ML estimates for materials that may not exist

Ru4MnIr (C2) by ML-r2SCAN meta-GGA → ω$_{p}$ 3.5 eV
Al2WO6 (P42/mnm), at 300 K by ML-r2SCAN meta-GGA → lattice thermal conductivity without isotope scattering 14 W/(m·K)
Co1 Ga12 Ta1 Tc1 W5(100) (P$\bar{4}$, No. 81) by ML-RPBE → DFT-RPBE adsorption energy E$_{ads}$ of N -0.7 eV
O4 Sr1 Y2 (Fd$\bar{3}$m, No. 227), zirconium-for-yttrium substitution (Zr$_{Y}$) by ML-r2SCAN with HSE06 band edges (remark: further charges may be stable) → (+/0) level relative to the valence band maximum 4.9 eV
O4 Sr2 Zr1 (Cmce, No. 64), niobium-for-zirconium substitution (Nb$_{Zr}$) by ML-r2SCAN with HSE06 band edges (remark: further charges may be stable) → (0/-) level relative to the valence band maximum 4.7 eV
Ag1 As1 Co1 O4 (P$\bar{1}$, No. 2), T = 300 K by ML-r2SCAN+U → lattice thermal conductivity without isotope scattering 1.4 W/(m·K)
amorphous Ni60W27Al13 oxide by ML-r2SCAN meta-GGA (remark: a learned potential made the glass) → ε$_{s}$ 11
Mg2TlF7 (P63/mmc), (10-12) surface by ML-r2SCAN meta-GGA → E$_{surf}$ 0.7 J m⁻²
cubic magnesium aluminate (111) with a rhombohedral KSmS$_{2}$(10$\bar{1}$4) overlayer, coincidence cell 2 by ML-r2SCAN+rVV10 with HSE06 band edges (remark: 4f levels left out) → valence-band offset (KSmS$_{2}$ minus MgAl$_{2}$O$_{4}$) 1.5 eV
monolayer WSi2N4 on PdTe2 by ML-r2SCAN+rVV10 with HSE06 band edges (remark: this method failed a lab check) → electron barrier height 1.7 eV
Li1 S2 Y1(0001) (R$\bar{3}$m, No. 166) by ML-r2SCAN meta-GGA → E$_{surf}$ 0.4 J m⁻²
Ag8 Li2 Se7 Te1 (P$\bar{1}$, No. 2) by ML-r2SCANh → electronic part of the relative permittivity (ε$_{el}$) 10
amorphous Ge23Te68Se9 by ML-r2SCAN+D3 (remark: a learned potential made the glass) → ΔE$_{f}$ 0.0 eV per atom
Al2Cr3O12 (P21/c) by ML-HSE06 hybrid DFT → predicted band gap E$_{g}$ 3.6 eV
amorphous Al66Ta21Si13 oxide by ML-r2SCAN+rVV10 (remark: a learned potential made the glass) → density 4.4 g/cm³
titanium nitride (001)/titanium carbide (001) (rock salt structure) by ML-r2SCAN+rVV10 (remark: this method failed a lab check) → work of separation 1.5 J m⁻²